# Neural-network predictions for materials that may not exist

triclinic H15N16 in P-1 | ML-r2SCAN+rVV10 | electron effective mass: 15.2 m0
Hf4V6Ga3O8 in P2/m | ML-r2SCAN meta-GGA | bulk resistivity at room temperature: 65 micro-ohm cm
LaAlO3 in Pnma | ML-HSE06 hybrid DFT | high-frequency dielectric constant: 4.12
monoclinic Al4Br14Hg5La2P2 in P2/c, T/K = 300 | ML-r2SCAN+rVV10 | isotope-pure lattice thermal conductivity (LTC): 0.323 W/(m K)
monoclinic Ca2N4NbTi in P21/m, (1 0 -2)-oriented surface | ML-r2SCAN meta-GGA | vacuum work function: 2.12 eV
Ac2Pt2O7 in Fd-3m | ML-r2SCAN and HSE06 | static εr: 14.7
LiCl(100)/ZnPtF6(01-12) junction | ML-r2SCAN+rVV10 with HSE06 band edges | valence band offset Ev(LiCl) − Ev(ZnPtF6): 1.62 eV
cubic O7Pb2Tb2 in Fd-3m, neutral O vacancy defect, O-rich conditions | ML-r2SCAN meta-GGA | formation enthalpy: 2.07 eV
hexagonal B2Fe3Sc in P6/mmm | ML-r2SCAN meta-GGA | bare plasma frequency ωpl: 3.53 eV
triclinic Nb2SiTe4 in P-1, (1 0 -1)-oriented surface | ML-r2SCAN+rVV10 | ionisation energy: 4.64 eV
monoclinic Mg2O12Si5 in P2/c, Fe incorporated on the O sublattice, in the growth limit that most favours this defect | ML-r2SCAN with HSE06 band edges (remark: further charges may be stable) | defect formation energy E^f for a mid-gap Fermi level: 3.04 eV
In0.25Al0.75Sb/In0.4375Al0.125Ga0.4375As0.75Sb0.25 on In0.5Ga0.5As(001) | ML-HSE06 + spin-orbit coupling (remark: this method failed a lab check) | conduction band offset Ec(In0.4375Al0.125Ga0.4375As0.75Sb0.25) − Ec(In0.25Al0.75Sb): -0.54 eV
rhombohedral Sb3Te6Y in R-3m | ML-r2SCAN+rVV10 (remark: without LO-TO splitting) | maximum zone-center phonon frequency (no LO-TO splitting): 182 cm^-1
monoclinic B13Ba6LaO35Si4 in Pc | an ML model of an optimally tuned hybrid with spin-orbit coupling | predicted Eg: 8.81 eV
calcite-structured MgCO3(10−14) with a K(110) overlayer | ML-r2SCAN+rVV10 (remark: this method failed a lab check) | separation work: 0.27 J/m²
Si2Se3S in Cm, N on Si's site | ML-r2SCAN+rVV10 with HSE06 band edges (remark: further charges may be stable) | (0/1-) level relative to the valence band maximum: 1.44 eV
monoclinic Al8Rh2Si in C2/m, (1 1 0)-oriented surface | ML-r2SCAN meta-GGA | surface formation energy: 1.25 J/m²
trigonal Ba3Hf2O9Pd in P-3m1 | ML-r2SCAN meta-GGA | electron effective mass: 1.06 m0
amorphous Ta65Co28Y7 oxide | ML-r2SCAN meta-GGA (remark: a learned potential made the glass) | static relative permittivity: 17.7
In0.3125Ga0.6875As0.75Sb0.25/GaP0.5As0.5 heterojunction, coherently strained to (110)-oriented In0.25Al0.75As | ML-HSE06 + spin-orbit coupling (remark: this method failed a lab check) | valence band offset Ev(In0.3125Ga0.6875As0.75Sb0.25) − Ev(GaAs0.5P0.5): 0.48 eV
TiPt3–GaP(100) interface | ML-r2SCAN with HSE06 band edges (remark: this method failed a lab check) | electron Schottky barrier: 1.18 eV
tetragonal Mn2O11Pt4SnTi in P42/mmc | ML-HSE06 hybrid DFT | predicted Eg: 0.56 eV
orthorhombic F4I13Nb6OV in Pmc21 | ML-DD-r2SCANH with spin-orbit coupling | predicted Eg: 1.52 eV
film of HoMg(100) on Fe2B(001) | ML-r2SCAN+rVV10 (remark: this method failed a lab check) | ideal work of separation (W_sep): 3.98 J/m²